Surrogate-model predictions

Within ML-r²SCAN+rVV10, an orthorhombic Ag2GeS3(110)/tetragonal SnO2(110) stack is found to have an ideal work of separation of 1.02 J/m^2.
a tetragonal Ti4O5(001)/orthorhombic BaCl2(100) stack was studied in ML-r²SCAN+rVV10 (remark: this method failed a lab check: work of separation), where its ideal work of separation equals 0.61 J/m^2.
Within ML-r²SCAN+rVV10, the rock salt-type TiC(110)/Cr(110) interface (remark: this method has passed no lab check, and failed one on pairs that react) is found to have an ideal work of separation of 4.75 J/m^2.
Within ML-r²SCAN+rVV10, a tetragonal WB(001)/cubic Ti2C(100) stack is found to have an ideal work of separation of 4.76 J/m^2.
Fm-3m DyH2(111) on P4132 Ta3Al2C(110) was studied in ML-r²SCAN+rVV10, where its ideal work of separation equals 2.29 J/m^2.
I4/mmm Gd2BiO2(101) on P63/mmc Zr(10-11) was studied in ML-r²SCAN+rVV10, where its ideal work of separation equals 2.43 J/m^2.
Within ML-r²SCAN+rVV10, a cubic ZnSe(110)/cubic Cu3TaS4(110) stack is found to have an ideal work of separation of 0.73 J/m^2.
Within ML-r²SCAN+rVV10, a monoclinic MoO2(10-1)/orthorhombic ScAlN2(010) [wurtzite (10-10)] stack (remark: this method failed a lab check: work of separation) is found to have an ideal work of separation of 2.68 J/m^2.
Within ML-r²SCAN+rVV10, a tetragonal Sn(110)/cubic BaS(100) stack (remark: this method failed a lab check: work of separation) is found to have an ideal work of separation of 0.43 J/m^2.
Within ML-r²SCAN+rVV10, Fm-3m DyH2(111) on P6/mmm SrAg5(0001) is found to have an ideal work of separation of 1.55 J/m^2.
Within ML-r²SCAN+rVV10, a hexagonal PtSb(10-11)/tetragonal Nb4N5(100) stack is found to have an ideal work of separation of 2.03 J/m^2.
Within ML-r²SCAN+rVV10, a rhombohedral TlBiTe2(0001)/tetragonal SnO2(110) stack is found to have an ideal work of separation of 0.57 J/m^2.
a tetragonal Zr5Te4(100)/cubic CoSi(110) stack was studied in ML-r²SCAN+rVV10, where its ideal work of separation equals 1.35 J/m^2.
a hexagonal LaCu2(10-10)/tetragonal Cs2HgO2(101) stack was studied in ML-r²SCAN+rVV10 (remark: this method failed a lab check: work of separation), where its ideal work of separation equals 1.78 J/m^2.
P41212 SiO2(101) on R-3 NiTiO3(0001) was studied in ML-r²SCAN+rVV10, where its ideal work of separation equals 1.31 J/m^2.
Within ML-r²SCAN+rVV10, Im-3m Na(110) on Fm-3m Co2MnGa(110) is found to have an ideal work of separation of 1.44 J/m^2.